{"formula": "amorphous ZnO–Al2O3 (86.4 mol% ZnO, 13.6 mol% Al2O3)", "xc": "ML-DFT (r2SCAN)", "remark": "a learned potential made the glass", "ε(0)": 11}
{"formula": "amorphous Al2O3–BaO–ZrO2 (38.9 mol% Al2O3, 45.8 mol% BaO, 15.3 mol% ZrO2)", "xc": "ML-DFT (r2SCAN)", "remark": "a learned potential made the glass", "ε(0)": 12}
{"formula": "amorphous In25Ge23Se52 (at.%)", "xc": "ML-DFT (r2SCAN)", "remark": "a learned potential made the glass", "ε(0)": 22}
{"formula": "amorphous Y2O3–HfO2 (34.2 mol% Y2O3, 65.8 mol% HfO2)", "xc": "ML-DFT (r2SCAN)", "remark": "a learned potential made the glass", "ε(0)": 19}
{"formula": "amorphous Mo77B20Se3 oxide", "xc": "ML-DFT (r2SCAN)", "remark": "a learned potential made the glass", "ε(0)": 11}
{"formula": "amorphous Zr50Bi38Nb9Ta3 oxide", "xc": "ML-DFT (r2SCAN)", "remark": "a learned potential made the glass", "ε(0)": 25}
{"formula": "amorphous TeO2-ZrO2 (molar ratio 90:10)", "xc": "ML-DFT (r2SCAN)", "remark": "a learned potential made the glass", "ε(0)": 22}
{"formula": "amorphous Hf66Cr28La6 oxide", "xc": "ML-DFT (r2SCAN)", "remark": "a learned potential made the glass", "ε(0)": 18}
{"formula": "amorphous In5Ge7As30Se58 (at.%)", "xc": "ML-DFT (r2SCAN)", "remark": "a learned potential made the glass", "ε(0)": 12}
{"formula": "amorphous Si40Al36Hf24 oxynitride with 38% N", "xc": "ML-DFT (r2SCAN)", "remark": "a learned potential made the glass", "ε(0)": 11}
{"formula": "amorphous In2O3–Ta2O5 (80 mol% In2O3, 20 mol% Ta2O5)", "xc": "ML-DFT (r2SCAN)", "remark": "a learned potential made the glass", "ε(0)": 18}
{"formula": "amorphous La54Zr46 oxynitride with 24% N", "xc": "ML-DFT (r2SCAN)", "remark": "a learned potential made the glass", "ε(0)": 26}
{"formula": "amorphous Al67Si17Hf16 oxide", "xc": "ML-DFT (r2SCAN)", "remark": "a learned potential made the glass", "ε(0)": 9}
{"formula": "amorphous Ta2O5–GeO2–Nb2O5 (59 mol% Ta2O5, 36.1 mol% GeO2, 4.9 mol% Nb2O5)", "xc": "ML-DFT (r2SCAN)", "remark": "a learned potential made the glass", "ε(0)": 16}
{"formula": "amorphous Nb8Se70S22 (at.%)", "xc": "ML-DFT (r2SCAN)", "remark": "a learned potential made the glass", "ε(0)": 8}
{"formula": "amorphous Al2O3–HfO2–P2O5 (64 mol% Al2O3, 24.6 mol% HfO2, 11.4 mol% P2O5)", "xc": "ML-DFT (r2SCAN)", "remark": "a learned potential made the glass", "ε(0)": 9}
{"formula": "amorphous Ge20Si51As29 (at.%)", "xc": "ML-DFT (r2SCAN)", "remark": "a learned potential made the glass", "ε(0)": 16}
{"formula": "amorphous In2O3–HfO2–ZrO2 (36.1 mol% In2O3, 38.1 mol% HfO2, 25.9 mol% ZrO2)", "xc": "ML-DFT (r2SCAN)", "remark": "a learned potential made the glass", "ε(0)": 19}
{"formula": "amorphous SiO2–TiO2–Al2O3–B2O3 (80.4 mol% SiO2, 10.9 mol% TiO2, 4.9 mol% Al2O3, 3.8 mol% B2O3)", "xc": "ML-DFT (r2SCAN)", "remark": "a learned potential made the glass", "ε(0)": 4.5}
{"formula": "amorphous Ge26Te42Se32 (at.%)", "xc": "ML-DFT (r2SCAN)", "remark": "a learned potential made the glass", "ε(0)": 16}
{"formula": "amorphous SnO2–Al2O3–HfO2–In2O3 (46.8 mol% SnO2, 20.1 mol% Al2O3, 23.4 mol% HfO2, 9.7 mol% In2O3)", "xc": "ML-DFT (r2SCAN)", "remark": "a learned potential made the glass", "ε(0)": 14}
{"formula": "amorphous Nb68Fe32 oxide", "xc": "ML-DFT (r2SCAN)", "remark": "a learned potential made the glass", "ε(0)": 22}
{"formula": "amorphous Zr25P8Se67 (at.%)", "xc": "ML-DFT (r2SCAN)", "remark": "a learned potential made the glass", "ε(0)": 17}
{"formula": "amorphous Se46Al36B18 oxide", "xc": "ML-DFT (r2SCAN)", "remark": "a learned potential made the glass", "ε(0)": 6.6}